Estimates, from a fitted model

# ML-estimated band gap [electron-volts]; ML-estimated Debye temperature [kelvin]; ML-estimated ΔH_f [eV per atom]; ML-estimated bulk modulus K [GPa]
Mo0.73W0.27S2 is 2.0, 296, -0.96, 54
MoS0.94Se1.06 is 1.7, 282, -0.88, 52
Al0.47Ga0.53P is 2.4, 469, -0.64, 88
Na0.8Li0.2B15 is 0.51, 1127, -0.15, 162
Ca2MgO6Te is 4.3, 578, -2.66, 142
LiGa0.86Yb0.14Te2 is 1.3, 179, -0.80, 28.4
FeLu2Mo2NiO10 is 1.4, 388, -2.48, 135
Cl2Hg3O8 is 4.7, 164, -0.32, 30.6
Sb1.89Cr0.11Te3 is 0.25, 164, -0.13, 35.3
Dy2Te4Zn is 0.9, 179, -1.28, 41.0
Te0.85Al0.15 [P3_121] is 0.58, 155, -0.22, 19.6
NOV is 1.3, 542, -1.54, 119
Sb1.9P0.1Te3 is 0.35, 161, -0.12, 34.8
InNdS3 is 1.6, 278, -1.55, 76
LiFeSe4 is 1.1, 226, -0.53, 33.3
Cu2Mn0.26S4SnZn0.74 [I-4] is 1.5, 293, -0.60, 70